ML-r2SCAN with HSE06 band edges predicts that the point defect Ge_{P} in CrH₂P₃O₁₀ in #14 (in the growth that favours it most) (remark: further charges may be stable) has a defect formation energy at mid-gap of 1.5 eV.
ML-BEEF-vdW, on RPBE's structures gives the (110) surface plane of Nb₃Ga in #82 an energy of adsorption Ead of oxygen at the BEEF-vdW level of -2.2 eV.
ML-r2SCAN with HSE06 band edges gives the point defect Si_{Ga} in Ga₄Al₅BiSb₆As₂ in #1 (remark: further charges may be stable) a (+/0) thermodynamic transition level above the valence band edge of 1.2 eV.
ML-r2SCAN+U gives NaTiPO4 in Cmcm (at 300 K) a lattice thermal conductivity κl in the absence of isotopic disorder of 6 W/(m·K).
ML-r2SCAN+rVV10 with HSE06 band edges gives silver(001) deposited on Ca-terminated calcium stannate (010) an electron injection barrier of 0.9 eV.
ML-r2SCAN+rVV10 predicts that CaTb₂Se₄ in #10 (remark: 4f levels left out) has a predicted band gap of 1.4 eV.
an ML model of the study of a defect (r2SCAN+rVV10, against HSE06's band edges) gives the point defect Hᵢ in Na₃SiTe₃ in #14 (remark: further charges may be stable) a formation energy of the defect with the Fermi level at mid-gap, under growth conditions that favour it of 1.7 eV.
ML-r²SCAN predicts that ScAuAs in F-43m has a predicted band gap of 0.0 eV.
an ML model of the study of a defect (r2SCAN, against HSE06's band edges, with one trapped carrier's self-interaction removed) predicts that the point defect Sm_{Cd} in CdAlPS in #2 (remark: further charges may be stable) has a formation energy of the defect with the Fermi level at mid-gap, under growth conditions that favour it of 1.2 eV.
ML-r²SCAN gives InAsTe₃ in #12 a static relative permittivity of 30.
ML-r2SCAN+rVV10 predicts that KCuSiTe2As in C2221 has a bulk modulus of 28 GPa.
ML-r²SCAN predicts that lanthanum diantimonide in #194 has an orientation-averaged linear expansion coefficient α(300 K) of 12 10⁻⁶/K.
ML-r²SCAN gives Mo2CuAl3 in P63/mmc a bulk modulus of 183 GPa.
ML-r2SCAN+rVV10 gives Al₂In₆Ga₆P₆Se₉S₃ in #2 an effective mass of electrons of 0.20 m₀.
ML-GGA-PBEsol gives LaSc₃TaCN₄ in #12 a predicted band gap of 0.0 eV.
ML-r²SCAN predicts that the (10-16) surface plane of Ta₄GaC₃ in #194 has a hydrogen adsorption energy calculated with the r²SCAN functional of -0.7 eV.